* AlC3N5 (R32), at 300 K: ML-r2SCAN median speed of heat-carrying phonons 4.41 km/s
* Sc6B2O (Fm-3m): ML-r2SCAN Young's modulus of elasticity 140 GPa
* magnesium sulfide (100)/zinc thioaluminate (110): ML-r²SCAN+rVV10 interfacial dipole energy -0.37 eV
* orthorhombic GaIn7SiS11 (Pbam, no. 55), temperature: 300 K: ML-r2SCAN percentage contribution of tunneling to thermal conductivity 18.9
* orthorhombic ordered Sr0.5Ca0.5La (Pmma, no. 51): ML-r2SCAN σ_abs/V for a small spherical nanoparticle in water at λ = 700–1350 nm 5.58 μm²/μm³
* monoclinic SnB2H6F4 (P21/c, no. 14): ML-r²SCAN+rVV10 shifted to the HSE06 gap Δn (long-wavelength limit) 0.0262
* monoclinic Ir5Ga8ScLa3 (C2/m, no. 12): ML-r2SCAN σ_abs/V for a small spherical nanoparticle in water at λ = 400–700 nm 15.7 μm²/μm³
* orthorhombic Mn2Fe3Mo2P7Ir3 (Pmm2, no. 25): ML-r2SCAN best-axis ρλ 22.0 ×10⁻¹⁶ Ω m²
* tetragonal Mo2MnO6 (P42/mnm, no. 136): ML-r2SCAN mean-field transition temperature T_MF 520 K
* hexagonal Zn6AgTi2 (P6/mmm, no. 191): ML-r2SCAN imaginary part of the interband dielectric function at 0.75 eV 41.7
* monoclinic Cu6Ba3Si2Ge2Se8 (P2/c, no. 13): ML-r2SCAN predicted change in the smallest direct energy gap per unit volumetric strain -0.20 eV
* SnV6Ge (P4/mmm): ML-r2SCAN stiffness coefficient c44 76.2 GPa